Predictions of a model fitted to DFT for materials that may not exist (not simulated directly).

Pt (platinum), dilute Cu dopant; ML-DFT-r2SCAN; heat of solution from its element: -0.45 eV
Y (yttrium) (P63/mmc, no. 194), dilute Ti dopant; ML-DFT-r2SCAN; heat of solution from its element: 0.76 eV